crystal  symmetry  method  effective mass of electrons [m_e]
MnPt₇N₁₆  #148  ML-HSE06 with spin-orbit coupling where it matters, over all directions  1.3
K₁₈FeNi₃Br₂₄Cl₂  #2  ML-r²SCAN+U  33
TcH10C14O7F6  P-1  ML-r²SCAN+rVV10  19
CdGa₂Te₄  #82  ML-DFT-r2SCAN  0.3
B₃N₃H₃F₃  #167  ML-r²SCAN+rVV10  0.6
Sn₂SiO₄  #135  ML-r²SCAN+rVV10  0.6
Ba₂LaRuO₆  #14  ML-DFT-r2SCAN  0.9
Ba₅Sn₂N₆  #25  ML-DFT-r2SCAN  0.3
Cs₂SrCeS₄  #10  ML-r²SCAN+rVV10  27
PrCrSe₃  #62  ML-r²SCAN+rVV10  0.5
Ba₄Sm₂USn₂S₁₃  #6  ML-DFT-r2SCAN  5
AgIn₅Se₄Te₄  #111  ML-DFT-r2SCAN  0.12
K₈H₃Cl₄F  #166  ML-r²SCAN+rVV10  0.8
Zn2AlTaN4  Pmn21  ML-DFT-r2SCAN  0.9
NaSbWO6  Imma  ML-DFT-r2SCAN  1.1
TlH₂Cl₃  #15  ML-DFT-r2SCAN  0.7
TaV₂AsO₁₀  #130  ML-r²SCAN+rVV10  2.2
Ti₇V₈Fe₂BO₃₁  #88  ML-r²SCAN+U  8
NaGa₃(N₃)N₃  #31  ML-DFT-r2SCAN  0.8
Rb₃Pr₂Br₆F₆  #1  ML-DFT-r2SCAN  8
HgY₂Se₄  #227  ML-DFT-r2SCAN  0.12
ordered GaSb₀.₂₅P₀.₇₅  #215  ML-HSE06 with spin-orbit coupling where it matters, over all directions  0.19
BaSe(BO₃)₂  #143  ML-r²SCAN+U  2.2
Tl₂KWBr₆  #225  ML-r²SCAN+U+rVV10  0.6
Li₂MgSiS₄  #31  ML-HSE06 with spin-orbit coupling where it matters, over all directions  0.6
CuHf₂O₅  #63  ML-DFT-r2SCAN  7
GaMnCoO₅  #55  ML-r²SCAN+U  1.9
LiAlMo₂O₈  #15  ML-DFT-r2SCAN  5
TlCr4Sb2Te10  Pbcn  ML-r²SCAN+rVV10  0.8
In6Te5S8  I4/m  ML-r²SCAN+rVV10  0.4
C18H20Co2N4O6Te2  P-1  ML-r²SCAN+rVV10  8
Zn₅Mn₃O₈  #6  ML-r²SCAN+U  0.26